Rough figures, taken from calculations and perturbed at random.

With approximate HSE06, the binding energy (positive if they attract) (As_N(+1) + Ca_Ga(0) → As_N–Ca_Ga(+1)) for an As-on-N substitution adjacent to a Ca-on-Ga substitution in α-GaN (remark: As_N–Ca_Ga can rearrange into a lower defect) is about 0.5 eV.
Using approximate r2SCAN, we find that the migration barrier (within the (0 0 1) plane) for Agᵢ migration in wurtzite BeO (neutral charge state, unpaired electrons: 1) is about 1.76 eV.
Approximate r2SCAN puts the binding energy (positive if they attract) (Ga_In(0) + v_O(+2) → Ga_In–v_O(+2)) for a Ga-on-In substitution adjacent to an O vacancy in bixbyite In₂O₃ (No. 206) at 0.7 eV.
This section concerns O on N's site next to O on N's site in β-Si3N4 (P63/m) (remark: the host may rearrange around O_N–O_N(-2); the host may rearrange around O_N(-1)), whose binding energy (positive if they attract) (O_N(-1) + O_N(-1) → O_N–O_N(-2)) in approximate PBE0 is about 0.13 eV.
Method: approximate HSE06; property: migration barrier (within the (1 0 0) plane); structure: N migration by the interstitial mechanism in HfO2 (P21/c, monoclinic, charge +3); value: about 1.69 eV.
For Rh in W at 500 K, the segregation energy at the deepest site expected from approximate r2SCAN is about -2.08 eV.
Property: hole barrier; system: the a-Nb₀.₉Nd₀.₁O₂.₄–4H-SiC interface (remark: a learned potential made the glass; 4f levels left out); approximate r2SCAN with hybrid band edges value: about 2.62 eV.
Based on approximate HSE06, the binding energy (positive if they attract) (between neutral defects) for Ga on Si's site next to Sn on Si's site in alpha-quartz SiO2 (P3221) is estimated at about 0.1 eV.
The predicted segregation energy (from the interior of Si0.5Ge0.5) for F_i at the Si₀.₅Ge₀.₅/Si(111) heterointerface (1.95×10¹⁴ per cm²) (remark: the alloy is an ordered stand-in), using approximate HSE06, is about 0.0 eV.
Modelling FeMo on amorphous ZrO2 (remark: a learned potential made the glass) with approximate r2SCAN, one finds that the unrelaxed work of separation is 3.3 J/m².
The approximate HSE06 number for the transition level below conduction band (+1/0) of Si on Zr's site in monoclinic ZrO2 (P21/c) is 4.0 eV.
Next is P63/mmc Ti(0001) on C2/m Ni3Sn4(100), where approximate r2SCAN+rVV10 puts the work of separation at 4.18 J/m².
The approximate r2SCAN result for the migration barrier (along [0 1 0]) of Pdᵢ migration in θ-Al₂O₃ (neutral charge state) is about 0.47 eV.
The approximate HSE06 functional places the transition level below conduction band (0/-1) for an Y-on-Hf substitution in tetragonal HfSiO₄ (No. 141) at 6.7 eV.
